Surrogate-model predictions for materials that may not exist (not calculations)

* WN(10$\bar{1}$2)/Ba$_{2}$ZrS$_{4}$(001) interface: ML-r²SCAN+rVV10 with HSE06 band edges (remark: this method failed a lab check) Φ$_{Bn}$ -0.84 eV
* TaTe$_{2}$(20$\bar{1}$)/ZnCr$_{2}$O$_{4}$(100) interface: ML-r²SCAN+rVV10 with HSE06 band edges (remark: this method failed a lab check) Φ$_{Bn}$ 1.54 eV
* TiGa$_{3}$(112)/Cs$_{2}$S$_{3}$(110) interface: ML-r²SCAN+rVV10 with HSE06 band edges (remark: this method failed a lab check) Φ$_{Bn}$ 1.56 eV
* R3m NiS(02-21) on Cc Cu2SiS3(010): ML-r²SCAN+rVV10 with HSE06 band edges (remark: this method failed a lab check) Φ$_{Bn}$ 1.81 eV
* ZrTe$_{3}$(001)/Dy$_{2}$O$_{3}$(110) interface: ML-r²SCAN+rVV10 with HSE06 band edges (remark: this method failed a lab check; 4f levels left out) Φ$_{Bn}$ 4.09 eV
* Nb$_{5}$Ge$_{3}$(101)/Ag$_{2}$ZnSnS$_{4}$(001) interface: ML-r²SCAN+rVV10 with HSE06 band edges (remark: this method failed a lab check) Φ$_{Bn}$ 0.40 eV
* WB$_{2}$(0001)/AlGaAs$_{2}$(112) [zincblende (110)] interface: ML-r²SCAN+rVV10 with HSE06 band edges (remark: this method failed a lab check) Φ$_{Bn}$ 0.67 eV
* ThSe(100)/B$_{6}$P(01$\bar{1}$2) interface: ML-r²SCAN+rVV10 with HSE06 band edges (remark: this method failed a lab check) Φ$_{Bn}$ 1.35 eV
* Ag(110)/InSe(0001) (P$\bar{6}$m2) interface: ML-r²SCAN+rVV10 with HSE06 band edges (remark: this method failed a lab check) Φ$_{Bn}$ -0.27 eV
* HfSi$_{2}$(010)/trigonal SiO$_{2}$(01$\bar{1}$1) interface: ML-r²SCAN+rVV10 with HSE06 band edges (remark: this method failed a lab check) Φ$_{Bn}$ 2.91 eV
* YGa$_{2}$(0001)/ferroelectric orthorhombic ZrO$_{2}$(100) interface: ML-r²SCAN+rVV10 with HSE06 band edges (remark: this method failed a lab check) Φ$_{Bn}$ 0.80 eV
* PtSn(10$\bar{1}$0)/LaCuO$_{2}$(11$\bar{2}$0) interface, fit 3: ML-r²SCAN+rVV10 with HSE06 band edges (remark: this method failed a lab check) Φ$_{Bn}$ 1.68 eV
* I4/mcm Hf2Si(101) on Fm-3m NiO(100): ML-r²SCAN+rVV10 with HSE06 band edges (remark: this method failed a lab check) Φ$_{Bn}$ 2.30 eV
* NbIr(110)/ScAlCO(10$\bar{1}$1) interface: ML-r²SCAN+rVV10 with HSE06 band edges (remark: this method failed a lab check) Φ$_{Bn}$ 0.57 eV
* WSi$_{2}$(001)/AlInN$_{2}$(010) [wurtzite (10-10)] interface: ML-r²SCAN+rVV10 with HSE06 band edges (remark: this method failed a lab check) Φ$_{Bn}$ 0.27 eV
* Cmcm BaPd(010) on Pmc21 ScAlN2(010) [wurtzite (10-10)]: ML-r²SCAN+rVV10 with HSE06 band edges (remark: this method failed a lab check) Φ$_{Bn}$ 2.00 eV
* tetragonal MoO$_{2}$(101)/AgCd$_{2}$GaS$_{4}$(100) interface: ML-r²SCAN+rVV10 with HSE06 band edges (remark: this method failed a lab check) Φ$_{Bn}$ 0.34 eV
* TbHg(100)/Na$_{2}$Se(111) interface: ML-r²SCAN+rVV10 with HSE06 band edges (remark: this method failed a lab check; 4f levels left out) Φ$_{Bn}$ -0.15 eV
* Cr$_{3}$C$_{2}$(001)/Rb$_{2}$S(110) interface: ML-r²SCAN+rVV10 with HSE06 band edges (remark: this method failed a lab check) Φ$_{Bn}$ 0.16 eV
* TaNi$_{2}$(110)/SiGe(110) interface: ML-r²SCAN+rVV10 with HSE06 band edges (remark: this method failed a lab check) Φ$_{Bn}$ 0.71 eV
* tetragonal YSi$_{2}$(101)/HfS$_{3}$(001) interface: ML-r²SCAN+rVV10 with HSE06 band edges (remark: this method failed a lab check) Φ$_{Bn}$ 0.23 eV
* tetragonal YSi$_{2}$(001)/4H SiC(11$\bar{2}$0) interface: ML-r²SCAN+rVV10 with HSE06 band edges (remark: this method failed a lab check) Φ$_{Bn}$ 1.38 eV
* Ta$_{2}$Se$_{3}$(10$\bar{1}$)/MgI$_{2}$(0001) interface: ML-r²SCAN+rVV10 with HSE06 band edges (remark: this method failed a lab check) Φ$_{Bn}$ 1.91 eV
* ZrS(001)/AlAs(110) interface: ML-r²SCAN+rVV10 with HSE06 band edges (remark: this method failed a lab check) Φ$_{Bn}$ 0.84 eV
* I41/amd Sn(110) on Pmc21 InGaN2(010) [wurtzite (10-10)]: ML-r²SCAN+rVV10 with HSE06 band edges (remark: this method failed a lab check) Φ$_{Bn}$ 0.00 eV
* Fm-3m Al(111) on Pnma GdAlO3(110): ML-r²SCAN+rVV10 with HSE06 band edges (remark: this method failed a lab check; 4f levels left out) Φ$_{Bn}$ 2.43 eV
* Co$_{2}$FeAl(110)/hexagonal GaN(11$\bar{2}$0) interface: ML-r²SCAN+rVV10 with HSE06 band edges (remark: this method failed a lab check) Φ$_{Bn}$ 1.14 eV
* Na(110)/BaBr$_{2}$(001) interface: ML-r²SCAN+rVV10 with HSE06 band edges (remark: this method failed a lab check) Φ$_{Bn}$ 0.98 eV
* MoSi$_{2}$(001)/Sr$_{2}$Ge(001) interface: ML-r²SCAN+rVV10 with HSE06 band edges (remark: this method failed a lab check) Φ$_{Bn}$ 0.53 eV
* Mo$_{5}$Si$_{3}$(100)/GaTe(20$\bar{1}$) interface: ML-r²SCAN+rVV10 with HSE06 band edges (remark: this method failed a lab check) Φ$_{Bn}$ 0.98 eV
* Cs(110)/RbErS$_{2}$(10$\bar{1}$1) interface: ML-r²SCAN+rVV10 with HSE06 band edges (remark: this method failed a lab check; 4f levels left out) Φ$_{Bn}$ 0.10 eV
* ScAl$_{3}$(111)/AgAlSe$_{2}$(101) interface: ML-r²SCAN+rVV10 with HSE06 band edges (remark: this method failed a lab check) Φ$_{Bn}$ 0.71 eV